| Crystal | Symmetry | Functional | Phonon free energy F$_{ph}$(298 K) [meV/atom] |
|---|---|---|---|
| KBiP2S6 | P21 | ML-r2SCAN meta-GGA | -8 |
| CaInO(BO3) | Pnma | ML-r2SCAN meta-GGA | 60 |
| K15Nd2Bi3O15 | P21 | ML-r2SCAN meta-GGA | -11 |
| LiNdP$_{4}$N$_{8}$ | Pnma | ML-r2SCAN meta-GGA | 93 |